Machine-learning estimates for real and hypothetical materials.

CaScAl2 (space group No. 123) | ML-r²SCAN | estimated band gap: 0.00 eV
β-Al0.5In0.25Ga1.25O3/β-Al0.5Ga1.5O3 on β-Al0.25Ga1.75O3(001) | an ML model of a dielectric-dependent hybrid + SOC (remark: this method failed a lab check) | band offset VBM(first layer) − VBM(second layer): 0.05 eV